Estimated by a model fitted to DFT

Compound, Functional, Remark, Ideal work of separation (W_sep) [J m-2]
Heusler Co2FeGa (100) on orthorhombic SrZrO3 (101), ML-r2SCAN+rVV10, this method failed a lab check: work of separation, 2.23
Pm-3m NbO(100) on Pnma LaYO3(100), ML-r2SCAN+rVV10, this method failed a lab check: work of separation, 1.72